Q: What does ML-DFT (r2SCAN) give for Sr2Ag5Ga2 (P4/mmm)?
A: The mean imaginary part of the interband dielectric function from 800 to 2500 nm is 32.8.

Q: What does ML-DFT (r2SCAN) give for Nb4ZnCu3O14 (P1)?
A: The average sound velocity is 4.04 km s⁻¹.

Q: What does ML-r2SCAN+U give for V2NiHg2BaO8 (P2)?
A: The C33 is 115 GPa.

Task: estimate the ML-DFT (r2SCAN) result for CdSnF6 (R-3m).
Answer: electron effective mass along the c axis 0.50 m_0

Q: What does ML-r2SCAN+rVV10 give for Cs2GeSe3 (Cmce) (at 300 K)?
A: The κ_L is 0.42 W/m·K.

Q: What does ML-DFT (r2SCAN) give for CaPd4Th (Cmmm)?
A: The average sound velocity is 2.07 km s⁻¹.

Q: What does ML-r2SCAN shifted to the HSE06 gap give for Ce2N2Te (I4/mmm)?
A: The ν_d is 5.87.

Task: estimate the ML-r2SCAN+rVV10 result for NaAg2Cl4 (Imma).
Answer: real part of the relative permittivity at 633 nm 1.2

Q: What does ML-DFT (r2SCAN) give for ordered Ba0.5Ca0.5ZnGe (P-3m1) (remark: probably metallic, and in good metals electrons carry most of the heat)?
A: The κ_ph,min is 0.658 W/m·K.

Task: estimate the ML-DFT (r2SCAN) result for RhCo5 (C2/m).
Answer: transverse sound velocity 3.16 km s⁻¹

Task: estimate the ML-DFT (r2SCAN) result for GaHf8Si3P4 (P3m1).
Answer: abs. cross section per particle volume (small sphere in water, 400–700 nm) 13.6 μm²/μm³

Task: estimate the ML-DFT (r2SCAN) result for W4Ni2HfS10 (Pmmm).
Answer: transverse sound velocity 2.57 km s⁻¹